Output of a DFT surrogate for materials that may not exist (not simulated directly)

Q: What does ML-r²SCAN+rVV10 give for trigonal La$_{2}$O$_{3}$(0001) covered by cubic ZnS(110) (remark: this method failed a lab check)?
A: The work of separation is 0.98 J/m².

Q: What does ML-r²SCAN+rVV10 give for hexagonal LiPd(10$\bar{1}$1) covered by hexagonal Hf(0001) (remark: this method failed a lab check)?
A: The work of separation is 3.27 J/m².